{"formula": "elpasolite F6FeNaRb2", "xc": "ML-r²SCAN, quasi-harmonic to first order", "α_V/3 at 300 K (r2SCAN) [10⁻⁶/K]": 30.2}